formula, space group, functional, solar absorptivity of the opaque material [%]
AgAlAuZr, "P63mc, #186", ML-r²SCAN, 50
Pt4Ru, "I4/m, #87", ML-r²SCAN, 19
Hf3NiSi3, "C2/m, #12", ML-r²SCAN, 47
CaGa6Mg, "Pmm2, #25", ML-r²SCAN, 27